Values estimated by a neural network for known or invented materials (not calculations):

ML-HSE06 hybrid DFT predicts that Ba10CuB5N12 [I-42m] has an estimated band gap of 2.11 eV.
ML-HSE06 hybrid DFT gives SrPdSiO5 [No. 11] an estimated band gap of 1.73 eV.
ML-HSE06 hybrid DFT predicts that Sr2PtF6 [No. 225] has an estimated band gap of 4.34 eV.
ML-HSE06 hybrid DFT predicts that Sc2NiS [No. 166] has an estimated band gap of 0.00 eV.
ML-GW (G₀W₀@HSE06) predicts that BaRaZn8Se10 [No. 115] has an estimated band gap of 2.61 eV.
ML-HSE06 hybrid DFT gives ZnInTe [No. 139] an estimated band gap of 0.00 eV.
ML-HSE06 hybrid DFT gives Ba2CaMnO6 [No. 15] an estimated band gap of 0.16 eV.
ML-HSE06 hybrid DFT predicts that LiMg4GaF12 [I41md] has an estimated band gap of 8.66 eV.